Machine-learning estimates, not calculations

| Crystal | Functional | Remark | W_sep [J/m2] |
|---|---|---|---|
| Li (110) on an YVO₄ (100) substrate | ML-predicted r²SCAN+rVV10 | this method failed a lab check: a work of adhesion's change between two substrates | 1.21 |
| Nb (100) grown on RuAl₂ (001) | ML-predicted r²SCAN+rVV10 | this method failed a lab check: work of separation | 3.42 |
| V₃Sn (100) grown on ZnP₂ (001) | ML-predicted r²SCAN+rVV10 | this method failed a lab check: work of separation | 2.64 |
| LaBi (100) grown on SnSe₂ (0001) | ML-predicted r²SCAN+rVV10 | this method failed a lab check: work of separation | 0.87 |
| VB (010) grown on Ti₂InN (0001) | ML-predicted r²SCAN+rVV10 | - | 5.49 |
| Ru (0001) grown on Gd₃GaO₆ (110) | ML-predicted r²SCAN+rVV10 | this method failed a lab check: work of separation | 1.44 |
| YZn (110) grown on Dy (10-11) | ML-predicted r²SCAN+rVV10 | - | 2.07 |
| I4/m Zr5Te4(110) on Pm-3m TiTc(111) | ML-predicted r²SCAN+rVV10 | - | 2.17 |
| AlB2-type YSi₂ (10-10) grown on Pt₂Si₃ (10-10) | ML-predicted r²SCAN+rVV10 | - | 1.96 |
| Fm-3m AgBr(100) on F-43m SiC(100) | ML-predicted r²SCAN+rVV10 | - | 2.11 |
| Cu₃Al (100) grown on Nb₂Se (100) | ML-predicted r²SCAN+rVV10 | - | 2.14 |
| Ca₃Ti₂O₇ (100) grown on K₂O (111) | ML-predicted r²SCAN+rVV10 | - | 0.59 |
| Pd (111) on a CaSnO₃ (001) substrate | ML-predicted r²SCAN+rVV10 | this method failed a lab check: a work of adhesion's change between two substrates | 1.56 |
| Fe₃Al₂Si₄ (021) grown on Sr₂Ta₂O₇ (010) | ML-predicted r²SCAN+rVV10 | this method failed a lab check: work of separation | 0.93 |
| P63/mcm Hf5Ge3(10-10) on Pnma GeSe(001) | ML-predicted r²SCAN+rVV10 | this method failed a lab check: work of separation | 2.38 |
| Ta₃B₂ (100) grown on Ag₂BaS₂ (0001) | ML-predicted r²SCAN+rVV10 | this method failed a lab check: work of separation | 2.47 |
| Y₃Ge₄ (001) grown on TaP (103) | ML-predicted r²SCAN+rVV10 | - | 1.9 |
| P63/mmc Tm(0001) on Pbam Y4C5(100) | ML-predicted r²SCAN+rVV10 | - | 2.27 |
| RuAl₂ (001) grown on BaMgF₄ (010) | ML-predicted r²SCAN+rVV10 | - | 0.48 |
| CaZn₂P₂ (0001) grown on Y₂Si₂O₇ (110) | ML-predicted r²SCAN+rVV10 | - | 0.98 |
| TbMg (100) grown on BiInO₃ (100) | ML-predicted r²SCAN+rVV10 | this method failed a lab check: work of separation | 3.68 |
| P63/mmc Zr2InN(0001) on R-3m MgB9N(0001) | ML-predicted r²SCAN+rVV10 | this method failed a lab check: work of separation | 3.52 |
| I4/mmm TaNi2(001) on P-6m2 WN(10-10) | ML-predicted r²SCAN+rVV10 | - | 3.12 |
| R-3m KDyS2(0001) on Pmmm KAuO2(001) | ML-predicted r²SCAN+rVV10 | - | 0.84 |